These calculated values have been blurred a little, so none is exact.

Here the association energy (energy cost of separating the pair) for Ga$_\text{As}$[−] + Si$_\text{As}$[−] → (Ga$_\text{As}$-Si$_\text{As}$)[2−] for a gallium-on-arsenic antisite defect next to silicon at the arsenic position in zincblende GaAs is given by approximate DFT-r2SCAN as -0.15 eV.
Checked the approximate DFT-HSE06 migration energy in the (0 0 1) plane for migration of the cobalt interstitial in hexagonal BN (P6$_{3}$/mmc, #194, q = +1, unpaired electrons: 2) and got about 0.32 eV.
For aluminum at the zirconium position next to nitrogen at the oxygen position in ordered Hf$_{0.5}$Zr$_{0.5}$O$_{2}$ (Pc, #7, ordered alloy), the approximate PBE0 charge-state transition level (+/−) referenced to the VBM is 2.7 eV.
For reference, the approximate DFT-r2SCAN segregation energy from bulk Si$_{0.5}$Ge$_{0.5}$ for Na (interstitial) at the boundary between the Si$_{0.5}$Ge$_{0.5}$ layer and the underlying Si(110) (at a coverage of 1.19 × 10¹⁴ atoms cm⁻²) (remark: the alloy is an ordered stand-in) is 0.0 eV.
Within approximate r2SCAN+rVV10 with HSE06 band edges, the E$_{v}$(film) - E$_{v}$(substrate) for F-43m AlAs(110) on P63/mmc WSe2(0001) comes to about -0.76 eV.
In the approximate DFT-r2SCAN description of nitrogen at the tellurium position next to phosphorus at the tellurium position in ZnTe (F-43m, #216) (remark: the host may rearrange around N_Te–P_Te(+2)), the charge-state transition level (2+/2−) referenced to the VBM is about -0.1 eV.
